Surrogate-model predictions

Crystal  Symmetry  Case  Method  Result
SiC  P63mc  Hf hopping via vacancies, 4H, on Si's site, paired with a vacancy of Si, charge +4  ML-estimated r2SCAN  migration barrier 4.16 eV
o-HfO2  Pca21  interstitial C next to interstitial H  ML-HSE06  binding energy (positive if they attract) (Fermi level at the conduction band's bottom) 0.4 eV